Surrogate-model predictions

compound & case & functional & binding energy (positive if they attract) (Cu_i(+2) + Fe_i(+2) → Cu_i–Fe_i(+4)) [eV] \\
\hline
baddeleyite-type HfO2 & Cu_i-Fe_i complex & ML-predicted HSE06 & -0.58 \\